About these data: all values are estimated by a machine-learned model of the named method and are neither calculated nor measured. Some random noise has been added.

The relaxed work of separation for W(110) deposited over 9.7 F atoms per square nanometre on rhombohedral trifluoride-type AlF3(01-12) (remark: not checked against measurements), according to ML-r2SCAN, is about 0.7 J/m2.
The ML-r2SCAN functional places the work of separation (relaxed, with the impurity staying on whichever surface gives the lower energy) for an interface holding an amount of F equivalent to 2/3 ML between Al(111) and Nb-ended aluminium diboride-type NbB2(0001) (remark: not checked against measurements) at about 0.43 J/m2.
Modelling BaSO4(100) (baryte structure) covered first with Cl at 0.21 monolayer coverage and then with Ru(0001) (remark: not checked against measurements) with ML-r2SCAN, one finds that the relaxed work of separation (cost per unit area of detaching the film, with the impurity on the more favourable face) is 0.3 J/m2.
According to ML-r2SCAN+rVV10, the interfacial work of separation for Y-ended YB2(0001) (aluminium diboride structure) covered first with B at 8.5 atoms per nm² and then with NiAl(110) (remark: this method has passed no lab check, and failed one on pairs that react) equals about 3.1 J/m2.
The ML-r2SCAN+rVV10 number for the relaxed work of separation (cost per unit area of detaching the film, with the impurity on the more favourable face) of Sn(100) bonded to CoSi2(110) (fluorite structure) with C at 3/4 monolayer coverage in between (remark: this method has passed no lab check, and failed one on pairs that react) is 1.4 J/m2.
The impurity-modified work of separation that ML-r2SCAN+rVV10 assigns to Cu(001) in contact with rock salt-type VN(110) across an interface containing 1/4 ML of C (remark: this method has passed no lab check, and failed one on pairs that react) is 2.8 J/m².
As for NiAl(110) on TiC(110) (rock salt structure) with an amount of Al equivalent to 2/3 ML where the two meet (remark: this method has passed no lab check, and failed one on pairs that react), the relaxed interfacial work of separation with ML-r2SCAN+rVV10 comes out at 2.52 J/m².
Property: interfacial work of separation; system: an overlayer of Pt(001) on lithium niobate-type LiNbO3(11-20) with 7.3 Zr atoms per square nanometre at the buried interface (remark: not checked against measurements); ML-r2SCAN value: about 1.7 J/m².
We consider the Ag(001)/olivine-type BeAl2O4(100) stack with 1/3 ML of Mg between the layers (remark: this method failed a lab check: a work of adhesion's change between two substrates), for which the ML-r2SCAN+rVV10 relaxed adhesion energy (work per area to split the interface, minimized over which surface keeps the impurity) is 2.4 J/m².
Within the ML-r2SCAN approximation, the work of separation (relaxed separated slabs minus the joined interface, per unit area, with the impurity on its preferred side) for In(101) in contact with MoSi-ended A15-type Mo3Si(001) across an interface containing 1.2e15 atoms/cm² of Cr (remark: not checked against measurements) takes the value 2.9 J/m2.
Next is an interface holding H impurities at 1.1e15 cm⁻² between Pb(111) and Ti-ended Mn5Si3-type Ti5Si3(10-11) (remark: this method has passed no lab check, and failed one on pairs that react), where ML-r2SCAN+rVV10 puts the relaxed separation energy per unit area at 0.90 J/m².
The relaxed work of separation that ML-r2SCAN assigns to Ti-ended Mn5Si3-type Ti5Si3(10-11) covered first with B at 9.8 atoms per nm² and then with Pb(111) (remark: not checked against measurements) is about 0.9 J/m2.
For Pb(001)/lithium niobate-type LiNbO3(11-20) with Cl impurities at 3.7e14 cm⁻² between film and substrate (remark: not checked against measurements), the film-substrate work of separation (including relaxation, with the impurity remaining on the surface where it is more stable) at the ML-r2SCAN level of theory is about 0.6 J/m².
